Task: estimate the ML-r2SCAN+rVV10 result for Tl(0001) on LaOCl(001) (matlockite structure) (remark: this method failed a lab check).
Answer: work of separation 0.29 J/m²

Q: What does ML-r2SCAN+rVV10 give for a Pb(111) coating on LaGaO3(010) (remark: this method failed a lab check)?
A: The work of separation is 1.42 J/m².

Q: What does ML-r2SCAN+rVV10 give for a K(110) coating on MgF2(101) (remark: this method failed a lab check)?
A: The work of separation is 0.32 J/m².

Q: What does ML-r2SCAN+rVV10 give for a Ce(001) coating on C-terminated MoC(0001) (remark: this method failed a lab check)?
A: The work of separation is 5.75 J/m².

Q: What does ML-r2SCAN+rVV10 give for a Pt3Sn(111) coating on LaInO3(001) (remark: this method failed a lab check)?
A: The work of separation is 1.48 J/m².

Task: estimate the ML-r2SCAN+rVV10 result for Au(001) on NbB(010) (CrB structure) (remark: this method failed a lab check).
Answer: work of separation 3.71 J/m²

Q: What does ML-r2SCAN+rVV10 give for an Al(001) coating on LaB6(111) (remark: this method failed a lab check)?
A: The work of separation is 1.50 J/m².

Q: What does ML-r2SCAN+rVV10 give for a Ni(111) coating on WO2(100) (remark: this method failed a lab check)?
A: The work of separation is 2.14 J/m².

Q: What does ML-r2SCAN+rVV10 give for a CuAu(101) coating on Y2SiO5(001) (remark: this method failed a lab check)?
A: The work of separation is 0.89 J/m².

Q: What does ML-r2SCAN+rVV10 give for a CuAu(101) coating on Al-terminated Ti3AlC2(0001) (remark: this method failed a lab check)?
A: The work of separation is 2.99 J/m².

Task: estimate the ML-r2SCAN+rVV10 result for a Pb(001) coating on Mo-terminated SrMoO3(001) (remark: this method failed a lab check).
Answer: work of separation 0.91 J/m²

Q: What does ML-r2SCAN+rVV10 give for Ta(110) on Na2O(111) (antifluorite structure) (remark: this method failed a lab check)?
A: The work of separation is 0.59 J/m².

Q: What does ML-r2SCAN+rVV10 give for a Ca(111) coating on NaTaO3(120) (remark: this method failed a lab check)?
A: The work of separation is 1.58 J/m².

Q: What does ML-r2SCAN+rVV10 give for a Ni(111) coating on IrO2(101) (remark: this method failed a lab check)?
A: The work of separation is 3.03 J/m².

Task: estimate the ML-r2SCAN+rVV10 result for an Ir(001) coating on MoN(0001) (remark: this method failed a lab check).
Answer: work of separation 4.10 J/m²

Q: What does ML-r2SCAN+rVV10 give for Ag(001) on NbB(111) (CrB structure) (remark: this method failed a lab check)?
A: The work of separation is 2.50 J/m².